At the ML-r2SCAN+rVV10 level, Ta2NiO4Se2 (space group Pmm2) shows a rigidity modulus of 42.2 GPa.